Learned estimates of DFT results for known or invented materials:

Y<sub>6</sub>TeO<sub>12</sub> (space group R-3, #148) by ML-r2SCAN+rVV10 → predicted least direct gap with spin-orbit coupling 3.8 eV
C15H18O2 (space group P-1) by ML-DFT-HSE06 → predicted least direct gap with spin-orbit coupling 4.3 eV
Hf3Au4Sn4 (space group Cm) by ML-DFT-HSE06 → predicted least direct gap with spin-orbit coupling 0.9 eV
NbO(AsO<sub>4</sub>) (space group P4/n, #85) by ML-DFT-r2SCAN → predicted least direct gap with spin-orbit coupling 4.0 eV
C<sub>2</sub>H<sub>10</sub>Cl<sub>2</sub>Co<sub>2</sub>Pd (space group P4/mnc, #128) by ML-DFT-HSE06 → predicted least direct gap with spin-orbit coupling 2.8 eV
Fr<sub>2</sub>VSeO<sub>2</sub> (space group C2/m, #12) by ML-DFT-HSE06 → predicted least direct gap with spin-orbit coupling 2.7 eV
K<sub>2</sub>ZrTe<sub>3</sub>O<sub>12</sub> (space group R-3m, #166) by ML-DFT-r2SCAN → predicted least direct gap with spin-orbit coupling 2.9 eV
Sr<sub>3</sub>AgCl<sub>5</sub> (space group P-62c, #190) by ML-r2SCAN+rVV10 → predicted least direct gap with spin-orbit coupling 2.4 eV